Predictions of a model fitted to DFT for known or invented materials (not calculations):

formula & symmetry & functional & refractive index at long wavelengths \\
\hline
Ca2PoCl2 & No. 164 & ML-r2SCAN shifted to the HSE06 gap+SOC & 2.2 \\
Sr4AsCl5 & No. 12 & ML-r2SCAN+rVV10 shifted to the HSE06 gap & 1.9 \\
C8H24Br2N4 & No. 14 & ML-r2SCAN+rVV10 shifted to the HSE06 gap & 1.6 \\
Sc7Y5Nb4O28 & No. 164 & ML-r2SCAN shifted to the HSE06 gap & 2.1 \\
Cs2US3 & No. 12 & ML-r2SCAN+rVV10 shifted to the HSE06 gap & 2.1 \\
CoFeIn2O6 & P3m1 & ML-r2SCAN+rVV10 shifted to the HSE06 gap & 2.2 \\
Fr2KFeF6 & No. 225 & ML-r2SCAN+U shifted to the HSE06 gap & 1.54 \\
Rb3HfZr2Mn3F21 & C2/m & ML-r2SCAN+U shifted to the HSE06 gap & 1.48 \\
EuTh(PO4)2 & No. 12 & ML-r2SCAN shifted to the HSE06 gap & 1.7 \\
LiGd(TiN2)2 & No. 11 & ML-r2SCAN shifted to the HSE06 gap & 3.1 \\
La8HfTi3Ni4O24 & No. 12 & ML-r2SCAN+U shifted to the HSE06 gap & 2.2 \\
FeInVF6 & No. 5 & ML-r2SCAN+U shifted to the HSE06 gap & 1.6 \\
LiLaTh2N4 & No. 63 & ML-r2SCAN shifted to the HSE06 gap & 2.6 \\
Ca3CoAs4O10 & No. 121 & ML-r2SCAN+U shifted to the HSE06 gap & 1.8 \\
C9H4N3OSTl & No. 14 & ML-r2SCAN+rVV10 shifted to the HSE06 gap & 2.0 \\
Bi2Cu2SiO4Se2 & No. 139 & ML-r2SCAN shifted to the HSE06 gap+SOC & 3.2 \\
BiSrO2Br & No. 11 & ML-r2SCAN shifted to the HSE06 gap & 2.0 \\
La2CuGaI5 & C2221 & ML-r2SCAN+rVV10 shifted to the HSE06 gap & 2.6 \\
Tb2SiS5 & No. 62 & ML-r2SCAN shifted to the HSE06 gap & 2.6 \\
P4ON6 & No. 58 & ML-r2SCAN shifted to the HSE06 gap & 1.8 \\
C12H15ClN2O2Si & P-1 & ML-r2SCAN+rVV10 shifted to the HSE06 gap & 1.8 \\
Mn22H28N2O2Se2 & No. 5 & ML-r2SCAN+rVV10 shifted to the HSE06 gap & 2.4 \\
C7H6BrNO & No. 30 & ML-r2SCAN+rVV10 shifted to the HSE06 gap & 1.8 \\
Cu2MoO4 & No. 2 & ML-r2SCAN shifted to the HSE06 gap & 2.6 \\
ScH2Br & No. 166 & ML-r2SCAN+rVV10 shifted to the HSE06 gap & 2.9 \\
BaCdVF6 & No. 163 & ML-r2SCAN+U shifted to the HSE06 gap & 1.51 \\
Ca2GeS4 & Pnma & ML-r2SCAN+rVV10 shifted to the HSE06 gap & 2.1 \\
CsNaTeCl6 & No. 149 & ML-r2SCAN+rVV10 shifted to the HSE06 gap & 1.8 \\
C4H8N3O3P & No. 146 & ML-r2SCAN+rVV10 shifted to the HSE06 gap & 1.7 \\
Lu2FeScO6 & No. 1 & ML-r2SCAN+U shifted to the HSE06 gap & 2.1 \\
KUOBr4 & No. 12 & ML-r2SCAN+rVV10 shifted to the HSE06 gap & 1.9 \\
CdPtSeO6 & P-31c & ML-r2SCAN+rVV10 shifted to the HSE06 gap & 2.2 \\